Estimated by a model fitted to DFT

Calculations on cubic Co(110) deposited on cubic Cu2O(111) with ML-estimated r2SCAN+rVV10 (remark: this method failed a lab check: work of separation) yield a work of separation of 2.46 J m⁻².

Calculations on tetragonal BaNb4O6(001) deposited on orthorhombic Cu3Ge(001) with ML-estimated r2SCAN+rVV10 yield a work of separation of 1.14 J m⁻².